Approximate values from a learned model for real and hypothetical materials.

amorphous Nb48As12Se40 | ML-r²SCAN+rVV10 (remark: a learned potential made the glass) | ρ 6.34 g/cm³